{"compound": "bilayer HfNbS4", "method": "ML-r2SCAN+rVV10", "remark": "this method failed a lab check", "interlayer separation energy [J/m²]": 0.325}
{"compound": "BL CoTeO3", "method": "ML-r2SCAN+rVV10", "remark": "this method failed a lab check", "interlayer separation energy [J/m²]": 0.465}
{"compound": "Sc2O2Se", "space_group": "P-3m1", "method": "ML-r2SCAN", "total (electronic + ionic) dielectric constant": 17.7}
{"compound": "monoclinic ZnIn4Te2S5", "space_group": "No. 5", "method": "ML-r2SCAN and r2SCAN+rVV10", "total (electronic + ionic) dielectric constant": 10.3}
{"compound": "monoclinic YMgF5 (yttrium magnesium fluoride)", "space_group": "No. 15", "method": "ML-r2SCAN+U", "predicted bandgap energy [eV]": 7.71}
{"compound": "monoclinic MgZnSe2 (magnesium zinc selenide)", "space_group": "No. 8", "method": "ML-r2SCAN", "remark": "without LO-TO splitting", "ω_max(Γ) [1/cm]": 301}
{"compound": "hexagonal AuReN2 (gold rhenium nitride)", "space_group": "No. 187", "method": "ML-r2SCAN", "E_f [eV/atom]": -0.03}
{"compound": "triclinic Li4Al9B3P3N", "space_group": "No. 2", "method": "ML-r2SCAN", "effective mass of holes [m_e]": 0.60}
{"compound": "amorphous Ge77La13Y10 oxynitride with 39% N", "method": "ML-r2SCAN+rVV10", "remark": "a learned potential made the glass", "modulus of elasticity in tension [GPa]": 96}
{"compound": "crystalline ScWN2 on amorphous HfO2", "method": "ML-r2SCAN", "remark": "a learned potential made the glass; this method failed a lab check", "WF_eff [eV]": 3.73}
{"compound": "Pnma IrSi(101) on P4mm BaTiO3(100)", "method": "ML-r2SCAN+rVV10", "remark": "this method failed a lab check", "work of interfacial separation [J/m²]": 1.72}
{"compound": "tetragonal intermetallic Mn3FeRh2", "space_group": "No. 123", "method": "ML-r2SCAN", "shear modulus μ [GPa]": 83}
{"compound": "Fm-3m Au(100) on I41/amd TaBO4(110)", "method": "ML-r2SCAN+rVV10 with HSE06 band edges", "remark": "this method failed a lab check", "Schottky barrier Φn [eV]": 0.85}
{"compound": "interface of InxAl1−xAs (x = 0.25) with AlxGa1−xAs (x = 0.5625) on a (001) InP substrate", "method": "ML-HSE06+SOC", "remark": "this method failed a lab check", "conduction band offset of Al0.5625Ga0.4375As with respect to In0.25Al0.75As [eV]": -0.06}
{"compound": "rhombohedral intermetallic LaY3Ni4", "space_group": "No. 166", "method": "ML-r2SCAN", "predicted bandgap energy [eV]": 0.00}
{"compound": "monoclinic Bi2Si2O7", "space_group": "No. 12", "system": "neutral vacant oxygen site (Va_O), O-rich", "method": "ML-r2SCAN", "defect formation enthalpy ΔHf [eV]": 3.92}
{"compound": "monolayer SnSe on Sc(0001)", "method": "ML-r2SCAN+rVV10", "energy per unit area to separate the interface into unrelaxed slabs [J/m²]": 4.24}
{"compound": "monoclinic Na2MgHf2S6 (sodium magnesium hafnium sulfide)", "space_group": "No. 12", "system": "tellurium at the sulfur position (Te_S)", "method": "an ML model of the study of a defect (r2SCAN, against HSE06's band edges)", "remark": "further charges may be stable", "mid-gap defect formation energy in the most favourable chemical-potential limit [eV]": 0.55}
{"compound": "rhombohedral Ge4As2S", "space_group": "No. 166", "method": "ML-r2SCAN", "shear modulus μ [GPa]": 32.8}
{"compound": "cubic intermetallic Ni2Cd3", "space_group": "No. 213", "method": "ML-r2SCAN+rVV10", "compression modulus [GPa]": 112}
{"compound": "rhombohedral Nd3Th4N7 (neodymium thorium nitride)", "space_group": "No. 146", "system": "(01-12) facet", "method": "ML-r2SCAN", "WF [eV]": 2.05}
{"compound": "(113)-oriented tetragonal BaMg4GeSi2 surface", "space_group": "No. 123", "method": "ML-r2SCAN", "WF [eV]": 3.50}
{"compound": "NaCl (110) deposited on Cu3NbS4 (110), coincidence cell 2", "method": "ML-r2SCAN+rVV10 with HSE06 band edges", "valence band offset of NaCl with respect to Cu3NbS4 [eV]": -2.74}
{"compound": "monoclinic Ag3PdSc3O8 (silver palladium scandium oxide)", "space_group": "No. 12", "system": "(10-1) facet, from the bulk band edges", "method": "ML-r2SCAN+U", "ionization potential (IP) [eV]": 5.47}
{"compound": "AgMn on amorphous HfO2", "method": "ML-r2SCAN", "remark": "a learned potential made the glass; this method failed a lab check", "WF_eff [eV]": 3.94}
{"compound": "Na3Li3MgCl8", "space_group": "R-3m", "method": "ML-r2SCAN", "total (electronic + ionic) dielectric constant": 8.2}
{"compound": "rhombohedral La14TiO34 (lanthanum titanium oxide)", "space_group": "No. 146", "system": "(11-20) facet, from the bulk band edges", "method": "ML-r2SCAN", "ionization potential (IP) [eV]": 4.16}
{"compound": "orthorhombic Mg4Mn4CuHg3O16", "space_group": "No. 26", "method": "ML-r2SCAN+U", "E_f [eV/atom]": -1.82}
{"compound": "Zr3Ni4Ge4", "space_group": "Immm", "system": "neutral Ge vacancy, Ge-rich", "method": "ML-r2SCAN", "defect formation enthalpy ΔHf [eV]": 2.90}
{"compound": "non-crystalline SiO2-MgO (27 mol% MgO, balance SiO2)", "method": "ML-r2SCAN", "remark": "a learned potential made the glass", "E_form [eV/atom]": -2.91}
{"compound": "P212121 BaGeO3(001) on P3121 Se(10-10)", "method": "ML-r2SCAN+rVV10 with HSE06 band edges", "valence band offset of BaGeO3 with respect to Se [eV]": -1.79}
{"compound": "Bi", "space_group": "R-3m", "system": "dilute Pd solute", "method": "ML-r2SCAN+rVV10", "enthalpy of dissolution of the solute from its elemental form [eV]": 0.66}